Neural-network predictions for materials that may not exist (not first-principles results).

When TlAl3(GaO3)4 (space group P-1) is calculated with ML-r2SCAN shifted to the HSE06 gap, the optical absorption edge at 1 μm⁻¹ (direct transitions only) is 3.74 eV.
We ran ML-r2SCAN on Pr2PdAu3 (space group P4mm) and found that its Fermi-level density of states g(E_F) in the presence of SOC is 0.443 per eV per atom.